Surrogate-model predictions for possibly hypothetical materials (not calculations):

Cu2CeTi2O7 (C2/m), Cu vacancy by ML-r2SCAN, against HSE06's band edges => ionisation energy of the defect's deepest level with respect to the closer band edge 0.372 eV
monoclinic Ag$_6$Cl$_5$F (C2/m, no. 12) by ML-r2SCAN shifted to the HSE06 gap => coefficient of direct absorption for 589 nm light 0.0 per μm
rhombohedral lithium hexafluorotantalate (R-3, no. 148) by ML-DFT-r2SCAN => c$_V$(298 K) 0.543 kJ/(kg K)
hexagonal K$_5$Pu$_3$O$_{12}$ (P-62m, no. 189) by ML-r2SCAN+U => vib. free energy (100 K) 46.4 meV/atom
tetragonal ZrO$_2$ (100)/orthorhombic Si$_2$CN$_4$ (100) stack by ML-r2SCAN+rVV10 => minimum interfacial distance 1.64 Å
tetragonal MoPd$_3$Cu$_2$ (P4/mmm, no. 123) by ML-DFT-r2SCAN => elastic constant C$_{33}$ 238 GPa
orthorhombic SiSb (Amm2, no. 38) by ML-r2SCAN+rVV10 => c$_V$(298 K) 0.297 kJ/(kg K)
cubic ScRuGa$_2$ (Fm-3m, no. 225) by ML-DFT-r2SCAN => reflectivity (633 nm) 47.8 %
Tb4N2Te3 (C2/m) by ML-DFT-r2SCAN => conduction-band polaron binding energy 47 meV
trigonal KNiSb$_2$BrO$_{11}$ (P312, no. 149), calculated at 300 K by ML-DFT-r2SCAN => lattice thermal diffusivity 3.74 mm²/s
HfTa2Ni2SnPt (P21/m) by ML-DFT-r2SCAN => colour parameter L* 75.9
tetragonal NbFe$_{16}$Mo (I4/mmm, no. 139) by ML-DFT-r2SCAN => average interband contribution to Im(ε) in the 800–2500 nm range 46.9